Estimated by a model fitted to DFT

Compound & Theory & Remark & Result \\
\hline
film of orthorhombic Pd3S (110) on orthorhombic Rb2ZnCl4 (010) & ML-r2SCAN+rVV10 & this method failed a lab check: work of separation & interface separation energy 0.58 J m-2 \\
P4/nmm PaAs2(001) on Fm-3m TbN(100) & ML-r2SCAN+rVV10 & this method failed a lab check: work of separation & interface separation energy 1.13 J m-2 \\
film of rhombohedral Ni3S2 (01-12) on cubic SrF2 (110) & ML-r2SCAN+rVV10 & this method failed a lab check: work of separation & interface separation energy 0.69 J m-2 \\
film of tetragonal AlGaAs2 (112) [zincblende (110)] on orthorhombic perovskite YScO3 (001) & ML-r2SCAN+rVV10 & - & interface separation energy 1.77 J m-2 \\
P-421c Pd4S(100) on Cm AlGa3N4(010) [wurtzite (11-20)] & ML-r2SCAN+rVV10 & this method failed a lab check: work of separation & interface separation energy 2.47 J m-2 \\
film of tetragonal WSi2 (001) on monoclinic Co2Al9 (001) & ML-r2SCAN+rVV10 & - & interface separation energy 3.71 J m-2 \\
I4/mmm WSi2(110) on P21/m PbTi3O7(001) & ML-r2SCAN+rVV10 & this method failed a lab check: work of separation & interface separation energy 1.61 J m-2 \\
film of rhombohedral Zr3O (10-11) on tetragonal ZrAl3 (001) & ML-r2SCAN+rVV10 & - & interface separation energy 3.18 J m-2 \\
R-3m As(0001) on P63/mmc CuS(0001) & ML-r2SCAN+rVV10 & - & interface separation energy 1.13 J m-2 \\
Fe(110) on Nb2O5(111) (B-type pentoxide structure) & ML-r2SCAN+rVV10 & this method failed a lab check: a work of adhesion's change between two substrates & work of interfacial separation per unit area 1.61 J m-2 \\
film of hexagonal Pt2B (0001) on tetragonal PdHg (101) & ML-r2SCAN+rVV10 & - & interface separation energy 3.06 J m-2 \\
Pm-3m YZn(100) on R-3c Fe2O3(10-11) & ML-r2SCAN+rVV10 & this method failed a lab check: work of separation & interface separation energy 3.86 J m-2 \\
film of cubic ThN (100) on half-Heusler ThNiSn (110) & ML-r2SCAN+rVV10 & this method failed a lab check: work of separation & interface separation energy 1.79 J m-2 \\
film of cubic Ir3Ge7 (110) on body-centered cubic V (110) & ML-r2SCAN+rVV10 & - & interface separation energy 4.22 J m-2 \\
film of monoclinic Pt3Si (11-1) on hexagonal WSe2 (0001) & ML-r2SCAN+rVV10 & this method failed a lab check: work of separation & interface separation energy 1.06 J m-2 \\
film of perovskite Ti3AlN (110) on pyrochlore Bi2Ru2O7 (110) & ML-r2SCAN+rVV10 & - & interface separation energy 5.65 J m-2 \\
film of cubic ScSb (100) on cubic LaPt2 (100) & ML-r2SCAN+rVV10 & - & interface separation energy 1.81 J m-2 \\
film of α-Li3N (10-10) on chalcopyrite CaGeN2 (110) & ML-r2SCAN+rVV10 & - & interface separation energy 1.2 J m-2 \\
film of hexagonal Ta4AlC3 (0001) on hexagonal Nb2AlC (0001) & ML-r2SCAN+rVV10 & - & interface separation energy 6.04 J m-2 \\
Pm-3n W(110) on Ibam Ba2ZnSb2(011) & ML-r2SCAN+rVV10 & this method failed a lab check: work of separation & interface separation energy 2.06 J m-2 \\
film of hexagonal WB2 (0001) on trigonal SrMg2Sb2 (0001) & ML-r2SCAN+rVV10 & this method failed a lab check: work of separation & interface separation energy 2.16 J m-2 \\
Na(110) on HfO2(−111) (baddeleyite structure) & ML-r2SCAN+rVV10 & this method failed a lab check: a work of adhesion's change between two substrates & work of interfacial separation per unit area 0.62 J m-2 \\
film of orthorhombic V2C (010) on rock-salt NiO (100) & ML-r2SCAN+rVV10 & this method failed a lab check: work of separation & interface separation energy 1.74 J m-2 \\
film of tetragonal Ta2Si (112) on rhombohedral YOF (0001) & ML-r2SCAN+rVV10 & this method failed a lab check: work of separation & interface separation energy 0.8 J m-2 \\
Fm-3m Co(111) on C2/m TiO(20-1) & ML-r2SCAN+rVV10 & - & interface separation energy 3.51 J m-2 \\
film of cubic RuAl (100) on tetragonal Hf2Ge (211) & ML-r2SCAN+rVV10 & - & interface separation energy 5.4 J m-2 \\
Pm-3m ErMg(100) on R-3 CaSnO3(10-14) & ML-r2SCAN+rVV10 & this method failed a lab check: work of separation & interface separation energy 3.1 J m-2 \\
film of rhombohedral MgPdF6 (01-12) on orthorhombic LaYO3 (001) & ML-r2SCAN+rVV10 & - & interface separation energy 1.55 J m-2 \\
film of cubic LaMg2 (100) on cubic BaZrO3 (100) & ML-r2SCAN+rVV10 & this method failed a lab check: work of separation & interface separation energy 1.83 J m-2 \\
film of hexagonal GaS (0001) on orthorhombic SrCaSi (001) & ML-r2SCAN+rVV10 & - & interface separation energy 0.79 J m-2 \\
film of B2 PrCd (100) on TiO2 (112) (I4_1/amd) & ML-r2SCAN+rVV10 & this method failed a lab check: work of separation & interface separation energy 2.44 J m-2 \\
Fm-3m Ir(111) on P6/mmm ScB2(11-20) & ML-r2SCAN+rVV10 & - & interface separation energy 5.13 J m-2 \\